AgMg (110)/diamond-structured C (110) interface
functional: ML-r²SCAN+rVV10
remark: this method failed a lab check
interfacial work of adhesion (bounded above by 2γ of the metal): 2.1 J/m²

Mn3Cr2Te8 (P-3m1, No. 164)
functional: ML-r²SCAN+rVV10
estimated band gap including spin-orbit coupling: 0.0 eV

ZrTi2Pt9 (R-3m, No. 166)
functional: ML-DFT (r2SCAN)
absorption cross section per unit volume of a small sphere in water from 400 to 700 nm: 7.1 μm²/μm³

GdAsO4 (I41/amd), at 300 K
functional: ML-DFT (r2SCAN)
lattice thermal conductivity of a polycrystal with 100 nm grains: 7 W m-1 K-1